Machine-learning estimates, not calculations

hexagonal lanthanum sesquioxide (No. 164), Ca_La–Si_La / estimated HSE06 hybrid DFT (remark: shallow levels aren't counted) / (+2/+1) level relative to the valence band maximum: 0.64 eV
4H-carborundum, In_C–Fe_i / ML-predicted HSE06 hybrid DFT (remark: shallow levels aren't counted) / (+1/0) level relative to the valence band maximum: 1.48 eV
theta-Al2O3 (C2/m), Ti on Al's site next to interstitial K / ML-predicted HSE06 hybrid DFT (remark: shallow levels aren't counted) / (+2/+1) level relative to the valence band maximum: 3.08 eV
cubic diindium trioxide, Be_In–Zn_In / ML-estimated HSE06 hybrid DFT (remark: shallow levels aren't counted) / (0/-1) level relative to the valence band maximum: 1.6 eV
β-trisilicon tetranitride, Be_Si–C_i / ML-HSE06 hybrid DFT (remark: shallow levels aren't counted) / (+1/0) level relative to the valence band maximum: 0.94 eV
titanium(IV) oxide (No. 141), bromine diffusing interstitially, anatase, 3+ charge state / ML-estimated HSE06 hybrid DFT / migration barrier: 1.28 eV
monoclinic HfO2 (P21/c), Be on Hf's site next to Mg on Hf's site / ML-estimated HSE06 hybrid DFT / binding energy Eb for neutral defects (energy cost of separating the pair): 1.46 eV
diamond-cubic germanium (No. 227), C_i–N_i / surrogate HSE06 hybrid DFT / binding energy Eb for neutral defects (energy cost of separating the pair): 2.52 eV
zinc-blende GaAs (F-43m), Se on As's site next to a vacancy of Ga / ML-estimated HSE06 hybrid DFT / binding energy Eb for neutral defects (energy cost of separating the pair): 2.01 eV
wurtzite gallium mononitride, Si_Ga–Cu_i / surrogate HSE06 hybrid DFT (remark: shallow levels aren't counted) / (+2/0) level's depth below the conduction band minimum: 0.65 eV
germanium(IV) oxide (No. 152), diffusion of oxygen-site carbon via oxygen vacancies, α-quartz, neutral charge state / ML-estimated r2SCAN meta-GGA / migration barrier: 2.89 eV
elemental silicon (No. 227), zirconium diffusing interstitially, diamond-cubic, neutral charge state / ML-r2SCAN meta-GGA / migration barrier: 2.21 eV
wurtzite aluminium nitride, Nb_Al–S_N / estimated HSE06 hybrid DFT (remark: shallow levels aren't counted) / (+3/+2) level relative to the valence band maximum: 2.16 eV
zinc-blende SiGe, Se_Si–Li_i, an ordered alloy / ML-predicted HSE06 hybrid DFT / binding energy Eb for Fermi level at the valence band maximum (energy cost of separating the pair): -0.61 eV
bromellite (beryllium monoxide), H_i–N_i / ML-estimated HSE06 hybrid DFT / binding energy Eb for H_i (q = +1) + N_i (q = +2) → (H_i-N_i) (q = +3) (energy cost of separating the pair): -1.17 eV
m-zirconium(IV) oxide, Ba_Zr–Cl_O / ML-HSE06 hybrid DFT (remark: shallow levels aren't counted) / (+4/+3) level relative to the valence band maximum: 0.19 eV
silicon(IV) oxide (No. 154), diffusion of oxygen-site selenium via oxygen vacancies, α-quartz, 2+ charge state / surrogate r2SCAN meta-GGA / migration barrier: 3.94 eV
zinc telluride (No. 216), hydrogen diffusing interstitially, zinc-blende, 1+ charge state / ML-estimated r2SCAN meta-GGA / migration barrier: 0.5 eV
zinc monoxide (No. 186), niobium diffusing interstitially, wurtzite, 5+ charge state / ML-predicted r2SCAN meta-GGA / migration barrier: 1.56 eV
sinoite (disilicon dinitride oxide), Ag_Si–P_O / ML-estimated HSE06 hybrid DFT (remark: shallow levels aren't counted) / (-1/-2) level relative to the valence band maximum: 3.52 eV
rhombohedral LaAlO3 (R-3c), P on O's site next to interstitial F / ML-estimated HSE06 hybrid DFT / binding energy Eb for P_O (q = +1) + F_i (q = -1) → (P_O-F_i) (q = 0) (energy cost of separating the pair): 1.29 eV
β-gallium sesquioxide (No. 12), Li_Ga–Mn_i / surrogate HSE06 hybrid DFT / binding energy Eb for Li_Ga (q = -1) + Mn_i (q = +2) → (Li_Ga-Mn_i) (q = +1) (energy cost of separating the pair): 3.34 eV
LiTaO3 (R3c), Si migration by the interstitial mechanism, rhombohedral, charge -2 / ML-r2SCAN meta-GGA / migration barrier: 0.98 eV
cuprite (red copper oxide), Ba_Cu–In_Cu / ML-predicted HSE06 hybrid DFT / binding energy Eb for Ba_Cu (q = +1) + In_Cu (q = +1) → (Ba_Cu-In_Cu) (q = +2) (energy cost of separating the pair): -0.43 eV